Q: What does ML-r2SCAN meta-GGA give for monoclinic Pd6Cu2Sb (space group C2/m, #12)?
A: The ρλ product along the least favorable axis is 17 ×10⁻¹⁶ Ω m².

Q: What does ML-r2SCAN meta-GGA give for orthorhombic Y4Mg4ZnNi9 (space group Fmm2, #42)?
A: The ρλ product along the least favorable axis is 23 ×10⁻¹⁶ Ω m².